Note: every value here is a machine-learned estimate of the named method's result; none was calculated or measured. Some random noise has been added.

If surrogate DFT-HSE06 is used for Li on Ge's site next to interstitial Cu in zinc-blende SiGe (F-43m, an ordered alloy), the resulting binding energy (positive if they attract) (between neutral defects) is 3.3 eV.
Checked the surrogate DFT-r2SCAN work of separation for Ni(111)/corundum-type Ga2O3(0001) with H at an areal density of 10.9 nm^-2 between film and substrate (remark: not checked against measurements) and got 0.7 J m⁻².
Using surrogate r²SCAN+rVV10, we find that the work of separation after relaxation for Mo(110) in contact with ScPO4(100) across an interface containing O at a dose of 3.9e14 cm^-2 (remark: this method failed a lab check: a work of adhesion's change between two substrates) is about 1.1 J m⁻².
Question: For Mn_i-Hf_i in cassiterite (SnO2), what is the association energy (positive if bound) for neutral defects in surrogate DFT-HSE06? Answer: about -0.3 eV.
